* LiSn2I5 (lithium tin iodide) (Cmcm): ML-r²SCAN elastic shear modulus 5.1 GPa
* amorphous Sr48S46Mg6 oxide: ML-HSE06 (remark: a learned potential made the glass) predicted gap with tail states 5.27 eV